Estimates for ideal, clean interfaces

Formula, Theory, Remark, Ideal work of separation (W_sep) [J m⁻²]
P63/mmc Co(10-11) on R-3m RbSmO2(0001), ML-predicted r²SCAN+rVV10, this method failed a lab check: work of separation, 0.51
tetragonal Ni2B(211) on a cubic BaS(100) substrate, ML-predicted r²SCAN+rVV10, this method failed a lab check: work of separation, 1.06